Estimates for ideal, clean interfaces

Within ML-predicted r²SCAN+rVV10, a film of Pd(111) [Fm-3m] on PtSb(10-11) [P63/mmc] is found to have a work of separation of 2.8 J/m².
Within ML-predicted r²SCAN+rVV10, a film of Ti2AlN(0001) [P63/mmc] on Th(110) [Fm-3m] is found to have a work of separation of 3 J/m².
a film of Li(100) [Im-3m] on Mg3Sb2(10-11) [P-3m1] was studied in ML-predicted r²SCAN+rVV10 (remark: this method failed a lab check: work of separation), where its work of separation equals 1.05 J/m².
a film of NiMnSb(110) [F-43m] on SrGd2O4(001) [Pnma] was studied in ML-predicted r²SCAN+rVV10 (remark: this method failed a lab check: work of separation), where its work of separation equals 1.31 J/m².
Ni(111) on top of BaF2(110) was studied in ML-predicted r²SCAN+rVV10 (remark: this method failed a lab check: a work of adhesion's change between two substrates), where its work of separation equals 0.51 J/m².
Within ML-predicted r²SCAN+rVV10, a film of MnAl(201) [P4/mmm] on Ta(100) [Im-3m] is found to have a work of separation of 3.87 J/m².
Within ML-predicted r²SCAN+rVV10, Mg(0001) on top of corundum-type Al2O3(0001) (remark: this method failed a lab check: a work of adhesion's change between two substrates) is found to have a work of separation of 1.02 J/m².
a film of CuAu(101) [P4/mmm] on Ti5Si4(001) [P41212] was studied in ML-predicted r²SCAN+rVV10, where its work of separation equals 3.08 J/m².
a film of BaAg5(0001) [P6/mmm] on BaF2(111) [Fm-3m] was studied in ML-predicted r²SCAN+rVV10 (remark: this method failed a lab check: work of separation), where its work of separation equals 0.5 J/m².
C2/m Hf2Te(001) on Pm-3m SrTiO3(100) was studied in ML-predicted r²SCAN+rVV10 (remark: this method failed a lab check: work of separation), where its work of separation equals 1.5 J/m².
a film of Pd2Si(0001) [P-62m] on Pt3Ge(101) [I4/mcm] was studied in ML-predicted r²SCAN+rVV10, where its work of separation equals 3.13 J/m².
Pna21 CdP2(100) on I-42m Cu2CdSnTe4(101) was studied in ML-predicted r²SCAN+rVV10, where its work of separation equals 0.76 J/m².